Within ML-r2SCAN+rVV10, triclinic C$_{18}$H$_{9}$P$_{5}$ (space group P$\bar{1}$) is found to have an electron density of states mass of 3.9 m_e.
tetragonal Ba$_{2}$PdAg$_{3}$Ga$_{4}$ (space group P$\bar{4}$m2) was studied in ML-DFT (r2SCAN) (remark: probably metallic, and in good metals electrons carry most of the heat), where its minimum lattice thermal conductivity equals 0.420 W/(m K).
cubic Fe$_{4}$Os$_{5}$Rh$_{3}$Sn$_{4}$ (space group P$\bar{4}$3m) was studied in ML-DFT (r2SCAN), where its lead of parallel spins over the best other order equals 47 meV per magnetic atom.
Within ML-DFT (r2SCAN), monoclinic Ta$_{3}$V$_{4}$W$_{2}$ (space group C2/m) is found to have a cohesive energy of 6.57 eV/atom.